Estimated by a model fitted to DFT

cubic Y2O3 (Ia-3), interstitial Co next to interstitial Fe by ML-predicted HSE06 → E_bind (Co_{i} (q = +2) + Fe_{i} (q = +1) -> (Co_{i}–Fe_{i}) (q = +3), isolated defects minus complex) -0.38 eV
InP (indium phosphide) (F-43m), interstitial germanium (Ge_{i}) diffusion, zinc-blende, charge state +4 by ML-predicted r2SCAN → migration barrier 1.9 eV
C (carbon) (Fd-3m), interstitial iron (Fe_{i}) diffusion, diamond-cubic, charge state +2 by ML-HSE06 → migration barrier 2.11 eV
diamond-cubic germanium, Te_{Ge}–Cr_{i} center by ML-predicted HSE06 (remark: shallow levels aren't counted) → trap level E_t − E_v (+2/+1) 0.61 eV
TiO2 (titanium dioxide) (I4_1/amd), interstitial bromine (Br_{i}) diffusion, anatase, charge state +3 by estimated HSE06 → migration barrier 1.29 eV
HfO2 (hafnium oxide) (Pca2_1), Mo_{Hf}–C_{i} center by estimated HSE06 → E_bind (Mo_{Hf} (q = +1) + C_{i} (q = +4) -> (Mo_{Hf}–C_{i}) (q = +5), isolated defects minus complex) -0.38 eV
wurtzite aluminum nitride (P6_3mc), Sn_{Al}–Y_{Al} center by estimated HSE06 → E_bind (neutral pair from neutral constituents, isolated defects minus complex) 0.18 eV
zinc-blende gallium phosphide, Na_{Ga}–Fe_{i} center by estimated HSE06 → E_bind (Na_{Ga} (q = -2) + Fe_{i} (q = +1) -> (Na_{Ga}–Fe_{i}) (q = -1), isolated defects minus complex) 1.15 eV